{"compound": "Rb2BaBi2PdO4F7", "space_group": "P-1", "method": "ML-r²SCAN", "vibrational free energy at 200 K [meV atom⁻¹]": 20.5}
{"compound": "cubic KAg3S2", "space_group": "Fd-3m", "method": "ML-r²SCAN", "vibrational free energy at 200 K [meV atom⁻¹]": -19.1}
{"compound": "Rb5Li15Sn3Ge9Sb4", "space_group": "Amm2", "method": "ML-r²SCAN", "vibrational free energy at 200 K [meV atom⁻¹]": 6.1}
{"compound": "orthorhombic KMnO4", "space_group": "Pnma", "method": "ML-r²SCAN", "vibrational free energy at 200 K [meV atom⁻¹]": 49.2}
{"compound": "Sr3CoRuO6", "space_group": "R-3c", "method": "ML-r²SCAN", "vibrational free energy at 200 K [meV atom⁻¹]": 39.3}
{"compound": "AgSeCl3", "space_group": "Pnma", "method": "ML-r²SCAN", "vibrational free energy at 200 K [meV atom⁻¹]": -10.5}
{"compound": "tetragonal Na6WN4", "space_group": "P42/nmc", "method": "ML-r²SCAN", "vibrational free energy at 200 K [meV atom⁻¹]": 41.0}
{"compound": "tetragonal In2TeS2", "space_group": "I41md", "method": "ML-r2SCAN+rVV10", "vibrational free energy at 200 K [meV atom⁻¹]": -1.7}
{"compound": "tetragonal Zn6In5Cu3Si2Se18", "space_group": "I-42m", "method": "ML-r²SCAN", "vibrational free energy at 200 K [meV atom⁻¹]": -1.9}
{"compound": "orthorhombic DyCuS2", "space_group": "Pnma", "method": "ML-r²SCAN", "vibrational free energy at 200 K [meV atom⁻¹]": 7.1}
{"compound": "ZnRh2Bi4", "space_group": "Pmma", "method": "ML-r2SCAN+rVV10", "vibrational free energy at 200 K [meV atom⁻¹]": -18.9}
{"compound": "triclinic YScZrO5", "space_group": "P-1", "method": "ML-r²SCAN", "vibrational free energy at 200 K [meV atom⁻¹]": 56.0}
{"compound": "Mg2HgS3", "space_group": "Fdd2", "method": "ML-r²SCAN", "vibrational free energy at 200 K [meV atom⁻¹]": 16.3}
{"compound": "BaGe6", "space_group": "Cmcm", "method": "ML-r²SCAN", "vibrational free energy at 200 K [meV atom⁻¹]": -4.4}
{"compound": "rhombohedral MgCdSeIn", "space_group": "R3m", "method": "ML-r2SCAN+rVV10", "vibrational free energy at 200 K [meV atom⁻¹]": -12.5}
{"compound": "monoclinic Ba2Au2S3", "space_group": "C2/m", "method": "ML-r²SCAN", "vibrational free energy at 200 K [meV atom⁻¹]": -11.5}
{"compound": "orthorhombic V2BiZnO5", "space_group": "Cmc21", "method": "ML-r²SCAN", "vibrational free energy at 200 K [meV atom⁻¹]": 48.1}
{"compound": "orthorhombic Yb2In4SeS7", "space_group": "Cccm", "method": "ML-r²SCAN", "vibrational free energy at 200 K [meV atom⁻¹]": 2.6}
{"compound": "Fe3Os3Si2", "space_group": "R3m", "method": "ML-r²SCAN", "vibrational free energy at 200 K [meV atom⁻¹]": 26.7}
{"compound": "hexagonal BeS", "space_group": "P63mc", "method": "ML-r²SCAN", "vibrational free energy at 200 K [meV atom⁻¹]": 69.3}
{"compound": "cubic TlCo3O4", "space_group": "Fm-3m", "method": "ML-r²SCAN", "vibrational free energy at 200 K [meV atom⁻¹]": 38.6}
{"compound": "monoclinic BaGaO2(OH)", "space_group": "P21/c", "method": "ML-r²SCAN", "vibrational free energy at 200 K [meV atom⁻¹]": 85.1}
{"compound": "hexagonal Mg2NiSi", "space_group": "P63/mmc", "method": "ML-r²SCAN", "vibrational free energy at 200 K [meV atom⁻¹]": 30.3}
{"compound": "cubic SiV2S7", "space_group": "Pa-3", "method": "ML-r²SCAN", "vibrational free energy at 200 K [meV atom⁻¹]": 36.0}